Surrogate-model predictions

monoclinic Ga2O3, Ta on Ga's site next to Ti on Ga's site; ML-estimated HSE06; defect-pair binding energy for Ta_Ga(0) + Ti_Ga(0) → Ta_Ga–Ti_Ga(0) 0.08 eV
4H-SiC, O on Si's site next to interstitial Ni; ML-predicted HSE06; pair binding energy at total charge +2 1.13 eV
wurtzite ZnO, silicon replacing an oxygen atom beside potassium replacing a zinc atom; ML-predicted HSE06; binding energy (positive if they attract) (K_Zn(-1) + Si_O(0) → K_Zn–Si_O(-1)) 0.05 eV
monoclinic ZrO2, beryllium substituting for zirconium next to an extra, interstitial fluorine atom; ML-HSE06; pair binding energy (Be_Zr(-2) + F_i(-1) → Be_Zr–F_i(-3)) 0.07 eV
alpha-Al2O3 (space group R-3c), Hf on Al's site next to Sn on Al's site; surrogate HSE06; pair binding energy (Hf_Al(-1) + Sn_Al(-1) → Hf_Al–Sn_Al(-2)) 1.22 eV
zinc-blende GaAs, As_i-Mn_i complex; ML-estimated HSE06; binding energy of the pair in charge state +1 1.16 eV
rutile SnO2 (space group P42/mnm), P on O's site next to Se on O's site; surrogate HSE06; binding energy (positive if they attract) (Fermi level at the valence band's top) -2.24 eV
zinc-blende GaP (space group F-43m), H interstitial next to a P atom at an interstitial site; ML-HSE06; energy released by the reaction H_i(+1) + P_i(+1) → H_i–P_i(+2) 0.21 eV
bixbyite Sc2O3, B_Sc-Zn_Sc pair; surrogate HSE06; binding energy in the neutral charge state 0.69 eV
monoclinic HfO2 (space group P21/c), vacancy on the Hf sublattice in the first coordination shell of the Na interstitial; estimated HSE06; complex binding energy for total charge 0 2.39 eV
InGaZnO4 (space group P2/m), complex of Re replacing a Zn atom and a missing O atom, an ordered alloy; surrogate HSE06; binding energy for Re_Zn(+1) + v_O(+2) → Re_Zn–v_O(+3) -0.22 eV
hexagonal La2O3 (space group P-3m1), W on La's site next to Zn on La's site; estimated HSE06; association energy for W_La(-2) + Zn_La(-1) → W_La–Zn_La(-3) 0.3 eV